ZnGaVF6 (P312, No. 149)
functional: ML-r2SCAN+U
F_vib(50 K): 45.6 meV per atom

In0.6875Ga0.3125As0.125P0.875–GaP heterointerface, strained to GaAs (001)
functional: ML-HSE06 + spin-orbit coupling
predicted band gap E_g of the first layer: 1.50 eV